Calculated results with some random noise added

We ran approximate HSE06 on Fe incorporated on the Ga sublattice neighboring Sn incorporated on the Ga sublattice in GaN and found that its binding energy (positive if they attract) (Fermi level at mid-gap) is 0.05 eV. When Ge on Al's site next to Zn on Al's site in alpha-Al2O3 [R-3c] is calculated with approximate HSE06, the binding energy (positive if they attract) (between neutral defects) is 5.52 eV. When Ge incorporated on the Zr sublattice neighboring a native O interstitial in m-ZrO2 is calculated with approximate HSE06, the binding energy (positive if they attract) (Ge_Zr(0) + O_i(+2) → Ge_Zr–O_i(+2)) is 0.63 eV. When Y incorporated on the Al sublattice neighboring a native N interstitial in AlN is calculated with approximate HSE06, the binding energy (positive if they attract) (Y_Al(0) + N_i(+1) → Y_Al–N_i(+1)) is 0.19 eV. When Al incorporated on the Hf sublattice neighboring Ta incorporated on the Hf sublattice in HfO2 [Pca21] is calculated with approximate HSE06 (remark: the host may rearrange around Al_Hf(+1)), the binding energy (positive if they attract) (Al_Hf(+1) + Ta_Hf(+1) → Al_Hf–Ta_Hf(+2)) is 0.13 eV. When N on O's site next to Y on Zr's site in HfZrO4 [Pc] (an ordered alloy) is calculated with approximate HSE06, the binding energy (positive if they attract) (N_O(+2) + Y_Zr(-1) → N_O–Y_Zr(+1)) is -0.26 eV. We ran approximate HSE06 on N on O's site next to S on O's site in α-quartz SiO2 [P3221] and found that its binding energy (positive if they attract) (N_O(0) + S_O(+1) → N_O–S_O(+1)) is 1.66 eV. We ran approximate HSE06 on N on Si's site next to Sb on Si's site in diamond cubic Si [Fd-3m] and found that its binding energy (positive if they attract) (Fermi level at the conduction band's bottom) is 1.16 eV. When Hf on Si's site next to a vacancy of Si in beta-Si3N4 [P63/m] is calculated with approximate HSE06 (remark: Hf_Si–v_Si(0) can rearrange into a lower defect; the host may rearrange around Hf_Si–v_Si(0); Hf_Si–v_Si can rearrange into a lower defect; v_Si can rearrange into a lower defect), the binding energy (positive if they attract) (between neutral defects) is 1.83 eV. When antisite Ga on the As sublattice neighboring the As vacancy in GaAs is calculated with approximate HSE06 (remark: Ga_As–v_As can rearrange into a lower defect; v_As can rearrange into a lower defect), the binding energy (positive if they attract) (Ga_As(-2) + v_As(+1) → Ga_As–v_As(-1)) is 1.11 eV.